Approximate values from a learned model for materials that may not exist.

At the ML-r2SCAN+U level, a neutral missing O atom (v_{O}) in CoLaO2 (P4/mmm) (oxygen-rich environment) shows a unrelaxed formation energy of 5.7 eV.